Estimated by a model fitted to DFT

- ZnSe [F-43m], vacancy-mediated C diffusion, zinc-blende, on Se's site, paired with a vacancy of Se, charge 0: estimated HSE06 long-range migration barrier 1.99 eV
- wurtzite GaN, complex of Sn replacing a Ga atom and a Be_i interstitial: estimated HSE06 binding energy (positive if they attract) (Sn_Ga(+1) + Be_i(+2) → Sn_Ga–Be_i(+3)) -1.06 eV
- tetragonal SrTiO3, silicon atom occupying a strontium site next to tin at a strontium site: ML-predicted HSE06 binding energy in the neutral charge state 0.34 eV
- YF3 [Pnma], mobile interstitial Au [+3], orthorhombic: ML-estimated r2SCAN energy barrier for diffusion (excluding formation) 1.94 eV
- rutile SnO2, Re on Sn's site next to interstitial Na: ML-HSE06 (remark: shallow levels aren't counted) +4/+3 level relative to the VBM 1.32 eV
- MgO [Fm-3m], P on O's site next to interstitial Cl: surrogate HSE06 binding energy (positive if they attract) (Fermi level at mid-gap) 1.86 eV
- C [Fd-3m], V_C-Ni_i pair: ML-predicted HSE06 (remark: shallow levels aren't counted) 0/-1 level, VBM-referenced 2.6 eV
- bixbyite In2O3, Mn on In's site next to a vacancy of In: ML-estimated HSE06 neutral-state association energy 0.63 eV